ML-r2SCAN with HSE06 band edges predicts that a gold vacancy in RaMg₄Au₂O₈ (space group I4/mmm) (remark: further charges may be stable) has an Ec − ε(0/-) of 1.51 eV.

ML-r²SCAN predicts that La₄AgZn (space group Aem2) has an rms Fermi velocity ⟨v_F²⟩^(1/2) of 2.71 ×10⁵ m/s.

ML-r²SCAN gives LuMg₅B₂Pt₁₃ (space group P4₃32) a reflectance at 650 nm of 61.5 %.

ML-r2SCAN+rVV10 predicts that MgCa₂SnTe₄ (space group P2/m) has a single-crystal elastic constant C66 of 26.3 GPa.